Surrogate-model predictions for materials that may not exist

We ran ML-r2SCAN+rVV10 with HSE06 band edges on In on Cd's site in Cd4Te3S [Pmm2] (in the growth that favours it most) (remark: further charges may be stable) and found that its defect formation energy with EF halfway between the VBM and CBM is -0.1 eV. We ran ML-r2SCAN on YOF [P4/nmm] and found that its average linear thermal expansion coefficient at 300 K is 13 10⁻⁶/K. When the (11-24) surface of FeZrSbO6 [P312] is calculated with ML-r2SCAN+U+rVV10, the valence band maximum below the vacuum level is 7.0 eV. When GaN(10-10) covered by TaN is calculated with ML-r2SCAN with HSE06 band edges (remark: this method failed a lab check), the n-type SBH is 0.5 eV. When a dilute Ti solute in Mo [Im-3m] is calculated with ML-r2SCAN, the solution enthalpy referenced to the pure solute element is -1.0 eV. When the La2SiO5(−101) (X1 oxyorthosilicate type)/Pb(111) interface is calculated with ML-r2SCAN+rVV10 with HSE06 band edges, the n-type SBH is 2.8 eV. We ran ML-r2SCAN on Ge4In2O14Sr3 [C2] and found that its r2SCAN-BTE orientationally averaged lattice thermal conductivity at 300 K in the isotopically pure limit is 1.7 W/mK. When BrLu4O8P [Pmm2] is calculated with ML-HSE06, the estimated bandgap is 5.5 eV.